KNO3 (R-3c), (01-12) surface, from the bulk band edges; ML-HSE; ionization potential (IP): 7.12 eV
Cr2S3 (Cc, no. 9); ML-r²SCAN; lattice contribution to the thermal conductivity at room temperature (directional average, single isotope per element, r2SCAN + BTE): 11.6 W/(m·K)
crystalline AlWC2 on amorphous ZrO2; ML-r²SCAN (remark: a learned potential made the glass); unrelaxed Wad: 2.08 J/m^2
MnSbF4 (I4_1/amd, no. 141); ML-r2SCAN+U and HSE06; static dielectric constant: 31.3